A fitted model's guesses for possibly hypothetical materials (not calculations).

Q: What does ML-hybrid DFT (HSE06) give for amorphous Si80Al20 oxynitride with 18% N (remark: a learned potential made the glass)?
A: The predicted E_gap (incl. tail states) is 5.1 eV.

Q: What does ML-hybrid DFT (HSE06) give for a-Ga0.06Si0.23Te0.14Se0.57 (remark: a learned potential made the glass)?
A: The predicted electronic band gap ignoring tail states is 2.3 eV.

Q: What does ML-hybrid DFT (HSE06) give for amorphous Ta61As32Sc7 oxide (remark: a learned potential made the glass)?
A: The predicted E_gap (incl. tail states) is 4.6 eV.

Q: What does ML-r²SCAN+D3 give for a-Ga–Ge–Te (10 at.% Ga, 20 at.% Ge and 70 at.% Te) (remark: a learned potential made the glass)?
A: The predicted electronic band gap ignoring tail states is 0.9 eV.